Neural-network predictions for known or invented materials (not calculations):

Compound  Method  Remark  Result
SrHf0.75Zr0.25O3/PbSnO3 heterojunction, pseudomorphic on BaSnO3(001)  an ML model of a dielectric-dependent hybrid+SOC  this method failed a lab check  CBM of PbSnO3 relative to SrZr0.25Hf0.75O3 -2.27 eV
Sn(100) on top of cubic perovskite-type KTaO3(110)  ML-r²SCAN+rVV10 with HSE06 band edges  -  Schottky barrier height for electrons -0.53 eV